Neural-network predictions (not calculations):

At the ML-r²SCAN level, ScAu2Pt3 (space group P4/mmm) shows a compression modulus of 186 GPa. According to ML-GGA-PBEsol, ordered Sn$_{0.5}$Ge$_{0.5}$ (space group Cmcm, No. 63) has a compression modulus of 55 GPa. According to ML-r²SCAN+U+rVV10, TlGa(SO4)2 (space group P321) has a compression modulus of 48 GPa. According to ML-r²SCAN+rVV10, LaMg$_{2}$Bi$_{2}$ (space group Cmcm, No. 63) has a compression modulus of 48 GPa.